Provenance: each value below was estimated by a machine-learned model emulating the named method, and none was calculated or measured. Some random noise has been added.

Result for titanium at an interstitial site at the junction of TaRh3 and germanium(110) (remark: an idealized interface), surrogate DFT-r2SCAN level, dopant segregation energy (positive if the dopant prefers the semiconductor interior to every interface site): -3.3 eV.
The surrogate DFT-r2SCAN data give the relaxed work of separation (impurity left on the energetically preferred surface) for a layer of chromium(110) on a substrate of tantalum hemicarbide (01-12) with a sheet density of 4.4e14 titanium atoms per cm² sandwiched between them (remark: not checked against measurements) as 3.9 J/m^2.
Within the surrogate DFT-HSE06 approximation, the association energy (energy released on pairing) for neutral pair from neutral constituents for the Te_{Ge}–S_{i} complex in α-germanium takes the value 0.66 eV.
Estimated segregation energy (best interface site versus semiconductor bulk, negative values favour pile-up) for bismuth at a site normally held by Si located at the SiGe(100)/lithium (bcc) boundary (remark: an idealized interface) (surrogate DFT-r2SCAN): -1.53 eV.
Property: binding energy; system: ML molybdenum diselenide with substitutional carbon on the Se site sitting right next to one chromium atom adsorbed on the sheet (remark: all defects neutral); surrogate DFT-HSE06 value: about 1.8 eV.
Turning to the F-Ba pair (F_Si–Ba_Si) in zincblende Si0.5Ge0.5 (compositionally ordered alloy), the surrogate DFT-HSE06 association energy for neutral defects (positive means attraction) amounts to 2.53 eV.
This section concerns a single titanium interstitial located at the silicon(100)/ScIn3 boundary (remark: an idealized interface), whose interfacial dopant segregation energy in surrogate DFT-r2SCAN is about -1.15 eV.
The value we adopt for the surrogate r2SCAN+rVV10 interfacial work of separation (both surfaces relaxed, impurity retained by the one that binds it more strongly) of the tin(100)/lithium oxide (111) interface with 1.25 ML of sulfur (remark: this method failed a lab check: a work of adhesion's change between two substrates) is about 0.5 J/m^2.
